Rough figures, taken from calculations and perturbed at random.

What does approximate HSE give for the maximum saddle-point energy of jumps in which the solute moves of vacancy-assisted diffusion of substitutional Sn on Hf sites in HfO2 (hafnium oxide) (P21/c, monoclinic, monoclinic, q = -4)? 2.05 eV.
The entry for vacancy-assisted diffusion of substitutional Li on Zn sites in ZnSe (zinc selenide) (q = -3) (remark: The guest and the vacancy have formal charges of one sign, so they may repel, and be kept together only by the definition) records the approximate r²SCAN maximum saddle-point energy of jumps in which the solute moves as about 0.70 eV.
The maximum saddle-point energy of jumps in which the solute moves obtained with approximate HSE for vacancy-assisted diffusion of substitutional S on Si sites in Si (silicon) (q = +1, unpaired electrons: 1) (remark: The lowest form's or the saddle's largest moves, in the smaller cell and then in HSE06, add up to over 0.8 Å, so HSE06's value is less sure) is 2.08 eV.
Modelling vacancy-assisted diffusion of substitutional O on C sites in SiC (silicon carbide) (P63mc, hexagonal, 4H, q = 0) with approximate r²SCAN, one finds that the maximum saddle-point energy of jumps in which the solute moves is 2.5 eV.
In the case of N migration by the vacancy mechanism in Al2O3 (C2/m, θ-phase, on O's site, paired with a vacancy of O, charge -1) (remark: At the highest saddle the closed shell isn't the lowest electronic state), the maximum saddle-point energy of jumps in which the solute moves from approximate r²SCAN is about 4.0 eV.
We consider vacancy-assisted diffusion of substitutional C on O sites in LiTaO3 (lithium tantalate) (R3c, rhombohedral, rhombohedral, q = 0) (remark: The lowest form's or the saddle's largest moves, in the smaller cell and then in HSE06, add up to over 0.8 Å, so HSE06's value is less sure), for which the approximate r²SCAN maximum saddle-point energy of jumps in which the solute moves is 2.19 eV.
